Q: What does ML-r2SCAN meta-GGA give for melt-quenched amorphous 59TeO<sub>2</sub>-41TiO<sub>2</sub> (mol%) (remark: a learned potential made the glass)?
A: The energy of formation is -1.95 eV/atom.

Q: What does ML-r2SCAN+D3 give for amorphous Si29Ga8Sb5S58 (remark: a learned potential made the glass)?
A: The energy of formation is -0.50 eV/atom.

Task: estimate the ML-r2SCAN meta-GGA result for melt-quenched amorphous 63SiO<sub>2</sub>-25.3La<sub>2</sub>O<sub>3</sub>-11.6Al<sub>2</sub>O<sub>3</sub> (mol%) (remark: a learned potential made the glass).
Answer: energy of formation -3.29 eV/atom

Task: estimate the ML-r2SCAN meta-GGA result for amorphous Ga95Al5 oxynitride with 23% N (remark: a learned potential made the glass).
Answer: energy of formation -1.90 eV/atom

Task: estimate the ML-r2SCAN meta-GGA result for melt-quenched amorphous 56.5SrO-30.5GeO<sub>2</sub>-13La<sub>2</sub>O<sub>3</sub> (mol%) (remark: a learned potential made the glass).
Answer: energy of formation -2.97 eV/atom

Task: estimate the ML-r2SCAN+D3 result for amorphous As23Ge10Sb5Se62 (remark: a learned potential made the glass).
Answer: energy of formation -0.09 eV/atom

Q: What does ML-r2SCAN meta-GGA give for amorphous Al62Si38 oxynitride with 26% N (remark: a learned potential made the glass)?
A: The energy of formation is -2.49 eV/atom.

Q: What does ML-r2SCAN meta-GGA give for melt-quenched amorphous 78.8TeO<sub>2</sub>-21.2La<sub>2</sub>O<sub>3</sub> (mol%) (remark: a learned potential made the glass)?
A: The energy of formation is -2.11 eV/atom.

Task: estimate the ML-r2SCAN+D3 result for melt-quenched amorphous Si<sub>45</sub>Sb<sub>9</sub>Te<sub>46</sub> (remark: a learned potential made the glass).
Answer: energy of formation 0.04 eV/atom

Q: What does ML-r2SCAN+D3 give for amorphous Ge11Sb9As5Te75 (remark: a learned potential made the glass)?
A: The energy of formation is 0.07 eV/atom.

Q: What does ML-r2SCAN meta-GGA give for melt-quenched amorphous Si<sub>0.71</sub>Mg<sub>0.29</sub>O<sub>1.223</sub>N<sub>0.325</sub> (remark: a learned potential made the glass)?
A: The energy of formation is -2.47 eV/atom.

Q: What does ML-r2SCAN+D3 give for melt-quenched amorphous As<sub>23</sub>Ga<sub>7</sub>Se<sub>70</sub> (remark: a learned potential made the glass)?
A: The energy of formation is -0.08 eV/atom.

Q: What does ML-r2SCAN meta-GGA give for melt-quenched amorphous 73Ga<sub>2</sub>O<sub>3</sub>-21Al<sub>2</sub>O<sub>3</sub>-6Sc<sub>2</sub>O<sub>3</sub> (mol%) (remark: a learned potential made the glass)?
A: The energy of formation is -2.51 eV/atom.

Q: What does ML-r2SCAN meta-GGA give for melt-quenched amorphous 91.3SiO<sub>2</sub>-8.7La<sub>2</sub>O<sub>3</sub> (mol%) (remark: a learned potential made the glass)?
A: The energy of formation is -3.04 eV/atom.

Task: estimate the ML-r2SCAN+D3 result for melt-quenched amorphous Sb<sub>7</sub>S<sub>93</sub> (remark: a learned potential made the glass).
Answer: energy of formation 0.02 eV/atom

Q: What does ML-r2SCAN meta-GGA give for amorphous Sc57Mg32Se11 oxide (remark: a learned potential made the glass)?
A: The energy of formation is -3.14 eV/atom.

Task: estimate the ML-r2SCAN meta-GGA result for amorphous Se53Al29Ta18 oxynitride with 20% N (remark: a learned potential made the glass).
Answer: energy of formation -2.01 eV/atom

Task: estimate the ML-r2SCAN+D3 result for melt-quenched amorphous As<sub>45</sub>Sb<sub>6</sub>S<sub>31</sub>Ga<sub>18</sub> (remark: a learned potential made the glass).
Answer: energy of formation -0.21 eV/atom

Q: What does ML-r2SCAN meta-GGA give for amorphous S56Al22Mg22 oxide (remark: a learned potential made the glass)?
A: The energy of formation is -2.55 eV/atom.

Q: What does ML-r2SCAN meta-GGA give for melt-quenched amorphous Si<sub>0.75</sub>Mg<sub>0.16</sub>Sc<sub>0.09</sub>O<sub>1.638</sub>N<sub>0.105</sub> (remark: a learned potential made the glass)?
A: The energy of formation is -2.84 eV/atom.

Task: estimate the ML-r2SCAN meta-GGA result for amorphous Ga72La20Mg8 oxynitride with 20% N (remark: a learned potential made the glass).
Answer: energy of formation -2.23 eV/atom

Q: What does ML-r2SCAN meta-GGA give for amorphous Si56Y34Ta10 oxide (remark: a learned potential made the glass)?
A: The energy of formation is -3.21 eV/atom.

Q: What does ML-r2SCAN+D3 give for melt-quenched amorphous S<sub>35</sub>Sb<sub>13</sub>Te<sub>46</sub>Se<sub>6</sub> (remark: a learned potential made the glass)?
A: The energy of formation is 0.01 eV/atom.

Task: estimate the ML-r2SCAN meta-GGA result for melt-quenched amorphous 41.4Y<sub>2</sub>O<sub>3</sub>-40SiO<sub>2</sub>-17.1MgO-1.4Nb<sub>2</sub>O<sub>5</sub> (mol%) (remark: a learned potential made the glass).
Answer: energy of formation -3.46 eV/atom

Q: What does ML-r2SCAN meta-GGA give for melt-quenched amorphous 68.4TeO<sub>2</sub>-31.6Al<sub>2</sub>O<sub>3</sub> (mol%) (remark: a learned potential made the glass)?
A: The energy of formation is -2.18 eV/atom.

Task: estimate the ML-r2SCAN meta-GGA result for amorphous Si65Sr24Ti11 oxide (remark: a learned potential made the glass).
Answer: energy of formation -3.06 eV/atom

Task: estimate the ML-r2SCAN+D3 result for melt-quenched amorphous Si<sub>8</sub>As<sub>7</sub>Te<sub>65</sub>N<sub>20</sub> (remark: a learned potential made the glass).
Answer: energy of formation -0.14 eV/atom

Task: estimate the ML-r2SCAN meta-GGA result for melt-quenched amorphous 44.1Y<sub>2</sub>O<sub>3</sub>-27.9Al<sub>2</sub>O<sub>3</sub>-19.8SiO<sub>2</sub>-8.1Sc<sub>2</sub>O<sub>3</sub> (mol%) (remark: a learned potential made the glass).
Answer: energy of formation -3.47 eV/atom

Q: What does ML-r2SCAN meta-GGA give for melt-quenched amorphous 73.4SiO<sub>2</sub>-26.6Ta<sub>2</sub>O<sub>5</sub> (mol%) (remark: a learned potential made the glass)?
A: The energy of formation is -2.92 eV/atom.

Q: What does ML-r2SCAN meta-GGA give for amorphous Si96Y4 oxynitride with 35% N (remark: a learned potential made the glass)?
A: The energy of formation is -2.18 eV/atom.

Task: estimate the ML-r2SCAN meta-GGA result for amorphous As64Al36 oxynitride with 37% N (remark: a learned potential made the glass).
Answer: energy of formation -1.69 eV/atom

Q: What does ML-r2SCAN meta-GGA give for melt-quenched amorphous 50.5La<sub>2</sub>O<sub>3</sub>-33Al<sub>2</sub>O<sub>3</sub>-16.5SiO<sub>2</sub> (mol%) (remark: a learned potential made the glass)?
A: The energy of formation is -3.43 eV/atom.